Estimates, from a fitted model

Table. ML-estimated band gap [electron-volts].
K3Ta2InSe11 1.67
AgFeSeS 0.53
Ba4GaTlSe6 2.21
Al4B1.9Ga0.1O9 7.65
LiGa0.63In0.37Te2 1.82
NaHgI2.29Br0.71 2.67
P21/c SrNaB5O9 4.85
Rb2RuCl6 1.71
BaZnPd3O8 1.57
SmDyO4 4.61
AuCl3H15O5 3.93
Cd0.96Cu0.04Te 1.47
As0.9V2.1BiPb3O12 2.75
NaZnSbO3 3.25
K6Mg0.9O4Sr0.1 3.19
CaV2SeO8 2.65
KCeS3 2.24
Na3SBr0.7I0.3 3.27
tetragonal Ga5AgTe8 (#111) 0.93
NaCe(SbS3)2 1.51
RbSrZn2BrN2 2.15
AgYSiO4 4.10
Li0.24Na2.76MoO4F 4.68
Sb1.7Bi0.3SeS2 1.17